Crystal  Symmetry  Functional  Static dielectric constant ε0
magnesium cadmium zinc oxide Mg2CdZnO4  Pmn21  ML-r²SCAN  7.5